Machine-learning estimates, not calculations

compound & symmetry & case & theory & result \\
\hline
SiC & P63mc & S hopping via vacancies, 4H, on C's site, paired with a vacancy of C, charge 0 & surrogate r2SCAN & migration barrier 3.74 eV \\
baddeleyite-type HfO2 & - & Cu_Hf substitutional defect in the first coordination shell of a single F atom replacing O & estimated HSE06 & fixed-charge binding energy for Cu_Hf(-1) + F_O(+1) → Cu_Hf–F_O(0) 0.82 eV \\